Approximate values from a learned model (not calculations).

## K$_{2}$Mg$_{3}$F$_{8}$ (C2/m)
ML-DFT (r2SCAN) results
total infrared intensity: 2938 km/mol

## MgCdGe$_{2}$As$_{4}$ (I$\bar{4}$)
ML-r2SCAN+rVV10 and r2SCAN results
total infrared intensity: 1520 km/mol

## AgCO2 (Cc)
ML-DFT (r2SCAN) results
total infrared intensity: 2847 km/mol

## K$_{2}$Zr(IO$_{3}$)$_{6}$ (R$\bar{3}$)
ML-DFT (r2SCAN) results
total infrared intensity: 21963 km/mol